# Output of a DFT surrogate for known or invented materials (not calculations)

compound & symmetry & system & theory & result \\
\hline
rhombohedral thallium scandium nitride TlScN$_{2}$ (10-11) surface & R-3m & - & ML-r²SCAN & surface energy 1.1 J/m2 \\
face-centered tetragonal In & - & dilute Hf dopant & ML-r²SCAN & heat of solution from its element 0.1 eV \\